Estimates for ideal, clean interfaces

Task: estimate the surrogate r2SCAN+rVV10 result for Zn(0001) in contact with PtCoO2(11−20) (delafossite type) (remark: this method has passed no lab check, and failed one on pairs that react).
Answer: work of separation 2.2 J/m²

Task: estimate the surrogate r2SCAN+rVV10 result for the hexagonal NbN(10-10)/Ba5Nb4O15(0001) interface (remark: this method failed a lab check: work of separation).
Answer: work of separation 0.62 J/m²